Predictions of a model fitted to DFT (not calculations)

When Zn8PdZr3 (R3m, rhombohedral) is calculated with ML-r2SCAN, the predicted electronic band gap is 0.0 eV. When a neutral V vacancy in V12C3N (P312) (V-rich) is calculated with ML-r2SCAN, the defect formation energy is 3.0 eV. We ran ML-r2SCAN+rVV10 with HSE06 band edges on the RhTe2–1L-WSi2N4 interface (remark: this method failed a lab check) and found that its n-type Schottky barrier height is 2.0 eV. When a (210)-oriented V2CaO4 surface (Pnma, orthorhombic) is calculated with ML-r2SCAN, the E_surf is 1.4 J/m^2. When Re(0001) on NaCl(110) (rock salt structure) is calculated with ML-r2SCAN+rVV10 (remark: this method failed a lab check), the W_sep is 0.6 J/m^2. We ran ML-HSE06 with spin–orbit coupling on Cd0.125Zn0.875S0.125Te0.875/AlAs0.8125P0.1875 on GaAs(001) (remark: this method failed a lab check) and found that its conduction band step from Cd0.125Zn0.875S0.125Te0.875 to AlAs0.8125P0.1875 is -0.4 eV. When Hf2YKO6 (C2/c, monoclinic) is calculated with ML-r2SCAN, the E_f is -3.5 eV atom⁻¹. We ran ML-r2SCAN+U on CuFeB2O6 (C2/m, monoclinic) and found that its effective mass of a hole (m*h) is 1.8 m₀.